Estimates, from a fitted model

Columns: ML-estimated rigidity modulus [GPa]; ML-estimated Debye temperature [K]; ML-estimated average atomic volume [Å³]; ML-estimated enthalpy of formation from the elements [eV/atom]; ML-estimated highest phonon frequency [cm⁻¹]
Fe0.3S1.7O3 (R-3c) = 16.8 310 15.37 -1.23 1094
Gd2Sn2S7 = 33.4 290 21.7 -1.35 351
Sc3Si2 (P4/mbm) = 69 510 19.24 -0.91 379
TaPMn2O8 (P4_2/mnm) = 60 460 11.56 -2.53 1073
Ni4Sb2.48Sn9.52 = 37.8 240 21.7 -0.21 208
Nb0.95Zr0.05N = 160 480 10.62 -1.20 594
Ni8Al2Gd3 = 53 310 15.05 -0.49 325
MoFeTi = 82 430 14.25 -0.20 335